Surrogate-model predictions

Formula  Theory  Remark  Result
hexagonal BeO(10$\bar{1}$0) covered by body-centered cubic Mo(111)  ML-estimated r²SCAN+rVV10  this method failed a lab check: work of separation  work per unit area to separate the interface into two free surfaces 1.17 J/m2
trigonal BaMg$_2$P$_2$(0001) covered by orthorhombic Ni$_3$B(010)  ML-estimated r²SCAN+rVV10  this method failed a lab check: work of separation  work per unit area to separate the interface into two free surfaces 2.65 J/m2
Ti(0001)/BaO-terminated BaTiO$_3$(001)  ML-estimated r²SCAN+rVV10  this method failed a lab check: a work of adhesion's change between two substrates  reversible work per unit area to separate the interface into two free surfaces 1.4 J/m2
Pm-3m ZrRh3(111) on Ccce AuSn4(010)  ML-estimated r²SCAN+rVV10  -  work per unit area to separate the interface into two free surfaces 2.77 J/m2
tetragonal Bi$_2$O$_2$Se(112) covered by orthorhombic IrSi(011)  ML-estimated r²SCAN+rVV10  this method failed a lab check: work of separation  work per unit area to separate the interface into two free surfaces 2.04 J/m2
P-6m2 WC(10-11) on Fm-3m TiN(100)  ML-estimated r²SCAN+rVV10  -  work per unit area to separate the interface into two free surfaces 2.68 J/m2
Fm-3m Pt(110) on Pm-3m TiIr3(111)  ML-estimated r²SCAN+rVV10  -  work per unit area to separate the interface into two free surfaces 4.42 J/m2
CuZn(110)/corundum-type Al$_2$O$_3$(11$\bar{2}$0)  ML-estimated r²SCAN+rVV10  this method failed a lab check: a work of adhesion's change between two substrates  reversible work per unit area to separate the interface into two free surfaces 0.99 J/m2